formula, symmetry, case, theory, result
TiNiGa4, Cmcm, (112) face, ML-r2SCAN, E_surf 1.11 J m-2
Y3V2Co9, Immm, -, ML-r2SCAN, ΔHf -0.05 eV atom⁻¹